Surrogate-model predictions

Compound	Method	Remark	Result
hexagonal BN(0001) with a CsCl-type NdHg(100) overlayer	estimated r2SCAN+rVV10	this method failed a lab check: work of separation	separation work 0.3 J/m^2
cubic TlBr(110) with a double perovskite Ca<sub>3</sub>WO<sub>6</sub>(001) overlayer	estimated r2SCAN+rVV10	-	separation work 0.8 J/m^2
cubic Cu<sub>3</sub>TaSe<sub>4</sub>(100) with a PbFCl-type NdOCl(001) overlayer	estimated r2SCAN+rVV10	-	separation work 0.5 J/m^2
tetragonal Ti<sub>5</sub>Te<sub>4</sub>(100) with an orthorhombic Ir<sub>2</sub>Si(010) overlayer	estimated r2SCAN+rVV10	-	separation work 1.4 J/m^2
hexagonal Ti<sub>2</sub>AlC(0001) with a L12 NbIr<sub>3</sub>(111) overlayer	estimated r2SCAN+rVV10	-	separation work 5.6 J/m^2
α-Ti<sub>3</sub>SiC<sub>2</sub>(0001) with a cubic ZrB<sub>12</sub>(110) overlayer	estimated r2SCAN+rVV10	-	separation work 5.4 J/m^2
C15 PrMg<sub>2</sub>(110) with a WC-type MoP(0001) overlayer	estimated r2SCAN+rVV10	-	separation work 3.4 J/m^2
K(110) on PtCoO2(01−12) (delafossite structure)	estimated r2SCAN+rVV10	this method has passed no lab check, and failed one on pairs that react	ideal work of separation (W<sub>sep</sub>) 1.2 J/m^2
CuPd(110) on KCl(001) (rock salt structure)	estimated r2SCAN+rVV10	this method failed a lab check: a work of adhesion's change between two substrates	ideal work of separation (W<sub>sep</sub>) 0.5 J/m^2
orthorhombic PdSe<sub>2</sub>(001) with a double perovskite Ca<sub>3</sub>WO<sub>6</sub>(001) overlayer	estimated r2SCAN+rVV10	-	separation work 0.6 J/m^2
cubic CoGa(110) with a D03 LaMg<sub>3</sub>(100) overlayer	estimated r2SCAN+rVV10	-	separation work 2.4 J/m^2
orthorhombic FeP<sub>2</sub>(101) with a tetragonal PbClF(001) overlayer	estimated r2SCAN+rVV10	-	separation work 0.6 J/m^2
tetragonal Sr<sub>3</sub>Ti<sub>2</sub>O<sub>7</sub>(001) with a tetragonal ZnGa<sub>2</sub>Se<sub>4</sub>(100) overlayer	estimated r2SCAN+rVV10	-	separation work 0.3 J/m^2
tetragonal Rb<sub>2</sub>HgO<sub>2</sub>(101) with a cubic CoSi<sub>2</sub>(110) overlayer	estimated r2SCAN+rVV10	this method failed a lab check: work of separation	separation work 0.4 J/m^2
tetragonal Ta<sub>5</sub>Si<sub>3</sub>(101) with a tetragonal HfH<sub>2</sub>(101) overlayer	estimated r2SCAN+rVV10	-	separation work 3 J/m^2
Pm-3m LaMg(100) on I-42d ZnSnP2(100)	estimated r2SCAN+rVV10	this method failed a lab check: work of separation	separation work 3 J/m^2